Surrogate-model predictions

Task: estimate the ML-estimated HSE06 result for the nearest-neighbour configuration of Ga at a site normally held by Mg and In occupying one Mg site in rock-salt MgO.
Answer: binding energy of the +2 complex -0.42 eV

Task: estimate the surrogate r2SCAN result for substitutional S on the Se sublattice diffusing with a Se vacancy carrying total charge -2 in ZnSe [F-43m] (zinc-blende).
Answer: energy barrier for diffusion (excluding formation) 2.49 eV

Task: estimate the ML-predicted HSE06 result for the Re_W-Se_S complex in 2H-WS2 [P63/mmc].
Answer: pair binding energy (Re_W(-1) + Se_S(0) → Re_W–Se_S(-1)) -0.1 eV

Q: What does surrogate r2SCAN give for the interstitial Ca atom in the +2 charge state in MoS2 [P63/mmc] (bulk 2H)?
A: The hopping barrier for long-range diffusion is 1.39 eV.

Q: What does ML-HSE06 give for an O interstitial beside Ti substituting for Ga in zinc-blende GaP (remark: shallow levels aren't counted)?
A: The 0/-1 thermodynamic level below the CBM is 0.36 eV.

Q: What does ML-predicted HSE06 give for a nearest-neighbor pair of substitutional La on the Sc sublattice and La at a Sc site in bixbyite Sc2O3?
A: The binding energy (positive if they attract) (La_Sc(-2) + La_Sc(0) → La_Sc–La_Sc(-2)) is 0.43 eV.

Q: What does ML-HSE06 give for one Ga atom in place of a host Al atom immediately neighbouring the I-on-O substitution in corundum (Al2O3) (remark: shallow levels aren't counted)?
A: The position of the +2/+1 level above the VBM is 0.71 eV.

Task: estimate the ML-estimated r2SCAN result for Ba(C) diffusing via V(C) with charge 0 in diamond.
Answer: migration barrier 9.65 eV

Task: estimate the surrogate HSE06 result for a Li_i interstitial next to an extra, interstitial Zn atom in cubic ZnS.
Answer: energy lowering upon pairing, Li_i(+1) + Zn_i(0) → Li_i–Zn_i(+1) 0.7 eV

Task: estimate the ML-HSE06 result for the first-neighbour pair formed by As on the Cu sublattice and the Ge-on-Cu substitution in cuprite Cu2O.
Answer: binding energy (positive if they attract) (between neutral defects) 0.25 eV

Task: estimate the ML-HSE06 result for the La_Hf-Mn_Hf pair in monoclinic HfO2.
Answer: fixed-charge binding energy (q = -1) 0.37 eV

Task: estimate the estimated HSE06 result for the 1NN complex of La on the Ge sublattice with Mg occupying one Ge site in rutile GeO2.
Answer: association energy for La_Ge(-1) + Mg_Ge(-1) → La_Ge–Mg_Ge(-2) 0.36 eV